These calculated values have been blurred a little, so none is exact.

In the approximate r2SCAN (VASP, unrelaxed) description of wide sample 3 of the Si0.5Ge0.5/amorphous Ti0.50(Si,Ge)0.50 junction with Ge replaced by Se at site 5 of atomic plane 1 (neighbour shell of 3 Ti, 1 Ge and 1 Si), the electron Schottky barrier shift Δφ_Bn is -0.05 eV.
The predicted electron Schottky barrier shift Δφ_Bn for B for Si in plane 4 (site 1, with 2 Ge and 2 Si as neighbours) at a contact of amorphous Ti0.50(Si,Ge)0.50 on Si0.5Ge0.5, sample 14, using approximate r2SCAN (VASP, relaxed), is 0.7 eV.
For a system consisting of substitutional S on Si site 2 (4 Ti, 1 Ge and 3 Si neighbors) in the amorphous Ti0.50(Si,Ge)0.50 contact layer on Si0.5Ge0.5 (sample 24), the approximate r2SCAN (VASP, relaxed) electron Schottky barrier shift Δφ_Bn is 0.16 eV.
The approximate HSE06 + SOC result for the electron Schottky barrier shift Δφ_Bn of the phosphorus dopant replacing germanium at site 1 of atomic plane 3 (coordinated by 4 Ge) at the interface between germanium and amorphous Ti0.50Ge0.50, sample 2 is -0.5 eV.
In this work, the electron Schottky barrier shift Δφ_Bn for gallium replacing silicon at site 2 (surrounded by 1 Ti and 4 Si) in atomic plane 2 of sample 7 of an amorphous Ti0.50Si0.50 contact on silicon at the approximate r2SCAN (VASP, unrelaxed) level is about 0.21 eV.
In the approximate r2SCAN (VASP, unrelaxed, k points: 2) description of the phosphorus dopant replacing silicon at site 2 of atomic plane 2 (coordinated by 4 Si) at the interface between silicon and amorphous Ni0.50Si0.50, sample 2, the electron Schottky barrier shift Δφ_Bn is -0.44 eV.
Approximate HSE06 + SOC puts the electron Schottky barrier shift Δφ_Bn for a substitutional indium impurity at the a-Ti0.33(Si,Ge)0.67-on-Si0.5Ge0.5 contact (sample 4, atomic plane 3, Si site 1, first shell of 3 Ge and 1 Si) at about 0.46 eV.
Using approximate HSE06 + SOC, we find that the electron Schottky barrier shift Δφ_Bn for Ga substituting for Si on the film side of the interface between Si and amorphous Ti0.33Si0.67 (sample 4, site 1, 4-fold coordinated by Si) is 0.34 eV.
In the case of phosphorus replacing silicon at site 4 (surrounded by 3 Ni and 3 Si) in atomic plane 1 of sample 2 of an amorphous Ni0.50Si0.50 contact on silicon, the electron Schottky barrier shift Δφ_Bn from approximate r2SCAN (VASP, relaxed) is -0.2 eV.
System: Sn substituting for Si on the film side of the interface between Si and amorphous Ti0.62Si0.38 (sample 2, site 8, coordinated by 8 Ti and 1 Si); functional: approximate r2SCAN (VASP, relaxed, k points: 4, spin orbit: False); electron Schottky barrier shift Δφ_Bn: about 0.1 eV.
The table lists the approximate HSE06 + SOC electron Schottky barrier shift Δφ_Bn for the arsenic dopant replacing silicon at site 1 of atomic plane 5 (coordinated by 4 Si) at the interface between silicon and amorphous Ti0.50Si0.50, sample 11 as -0.6 eV.
Within approximate HSE06 + SOC, the electron Schottky barrier shift Δφ_Bn for an amorphous Ti0.62(Si,Ge)0.38 contact on Si0.5Ge0.5 (sample 3) with the Ge atom at site 3 of layer 1 (coordinated to 3 Ti, 1 Ge and 2 Si) replaced by Sn comes to about 0.18 eV.
Q: What is the approximate HSE06 (VASP, unrelaxed, k points: 2) electron Schottky barrier shift Δφ_Bn for As for Si in plane 2 (site 2, with 1 Ti and 4 Si as neighbours) at a contact of amorphous Ti0.50Si0.50 on Si, sample 7? A: -0.41 eV.
The entry for a substitutional arsenic impurity at the a-Ti0.50(Si,Ge)0.50-on-Si0.5Ge0.5 contact (sample 12, atomic plane 1, Si site 1, first shell of 2 Ge and 2 Si) records the approximate r2SCAN (Ansatz, unrelaxed) electron Schottky barrier shift Δφ_Bn as -0.58 eV.
Checked the approximate r2SCAN (VASP, relaxed) electron Schottky barrier shift Δφ_Bn for an amorphous Ti0.50(Si,Ge)0.50 contact on Si0.5Ge0.5 (sample 19) with the Ge atom at site 4 of layer 1 (coordinated to 2 Ti, 2 Ge and 1 Si) replaced by S and got -0.42 eV.
